Learned estimates of DFT results.

With ML-GGA-PBEsol, we obtain for a (111)-oriented surface of AlNb2Ti (space group Fm-3m, cubic) a vacuum work function of 4.01 eV.

Calculations on GaIn3O10Ti2 (space group P2_1, monoclinic) with ML-r2SCAN+U (remark: without LO-TO splitting) yield a highest Γ-point phonon frequency of 788 1/cm.